Surrogate-model predictions

Compound	Case	Theory	Result
c-elemental silicon	N at an interstitial site next to vanadium at an interstitial site	ML-estimated HSE	binding energy (positive if they attract) (N_i(0) + vanadium_i(+1) → N_i–vanadium_i(+1)) 2.13 eV
α-Al2O3	Hf on Al's site next to Y on Al's site	surrogate HSE06	energy gain upon Hf_Al(+1) + Y_Al(0) → Hf_Al–Y_Al(+1) 0.19 eV